According to ML-r2SCAN, amorphous Ge–Ta–W–O (12.8 at.% Ge, 12.5 at.% Ta, 4.5 at.% W and 70.2 at.% O) (remark: a learned potential made the glass) has an ε(0) of 10.9.
At the ML-r2SCAN level, a-Ga₁₆.₆Ti₁₀.₈Sn₈.₇O₆₃.₉ (remark: a learned potential made the glass) shows an ε(0) of 15.6.
According to ML-r2SCAN, a-Hf₁₉.₄W₁₀.₄O₇₀.₁ (remark: a learned potential made the glass) has an ε(0) of 14.7.
At the ML-r2SCAN level, amorphous C47Si23B15N15 at 3.048 g/cm³ (remark: a learned potential made the glass) shows an ε(0) of 12.4.
At the ML-r2SCAN level, amorphous Ga45Si14Se21Te20 (remark: a learned potential made the glass) shows an ε(0) of 15.2.
According to ML-r2SCAN, amorphous gallium-germanium-tellurium-selenium (21 at.% Ga, 26 at.% Ge, 34 at.% Te and 19 at.% Se) (remark: a learned potential made the glass) has an ε(0) of 19.2.
At the ML-r2SCAN level, amorphous lanthanum-tellurium-sulfur (44 at.% La, 19 at.% Te and 37 at.% S) (remark: a learned potential made the glass) shows an ε(0) of 23.4.
At the ML-r2SCAN level, a-Al₁₉.₄Zn₁₅.₅In₈.₂O₅₆.₉ (remark: a learned potential made the glass) shows an ε(0) of 11.1.